Approximate values from a learned model for possibly hypothetical materials:

Crystal & Symmetry & System & Functional & Remark & Result \\
\hline
Sr4MgAg3O12 & Im-3m & - & ML-DFT-r2SCAN & - & predicted band gap 0.00 eV \\
KRbTi4O9 & C2/m & (100) surface & ML-DFT-r2SCAN & - & ionization energy 4.95 eV \\
Sr$_3$Bi$_2$O$_5$Cl$_2$(100) surface & I4/mmm & from the bulk band edges & ML-DFT-r2SCAN & - & ionization energy 4.18 eV \\
CdZn$_3$S$_4$ & P-43m & aluminum replacing zinc & ML-r2SCAN with HSE06 band edges & further charges may be stable & transition level above valence band (0/-1) 3.10 eV \\
a-SiO$_2$-TiO$_2$ (molar ratio 92:8) & - & - & an ML model of a learned potential & - & density 2.20 g/cm³ \\
Ce3(BO3)2Cl3 & P63/m & - & ML-r2SCAN+U & - & mean electron mass 34 m_e \\
HgSe & F-43m & Hg_Se + Se_Hg antisite pair, charge: 0 & ML-r2SCAN+rVV10 & - & energy to exchange two nearby atoms 2.61 eV \\
SrPd$_2$S$_3$ & P4$_1$2$_1$2 & - & ML-HSEsol & - & predicted band gap 1.84 eV \\